crystalline Zr3YN4 on amorphous HfO2 with 7 O/nm² between them was studied in ML-r2SCAN (remark: a learned potential made the glass; this method failed a lab check), where its effective gate work function φ_m,eff equals 4.3 eV.
Ta₃Rh/ZrO₂ was studied in ML-r2SCAN (remark: a learned potential made the glass; this method failed a lab check), where its effective gate work function φ_m,eff equals 4.0 eV.
Within ML-r2SCAN, RuHf/Al₂O₃, interfacial oxygen 2 nm⁻² (remark: a learned potential made the glass; this method failed a lab check) is found to have an effective gate work function φ_m,eff of 3.9 eV.
Rh₃Al/Al₂O₃ was studied in ML-r2SCAN (remark: a learned potential made the glass; this method failed a lab check), where its effective gate work function φ_m,eff equals 4.6 eV.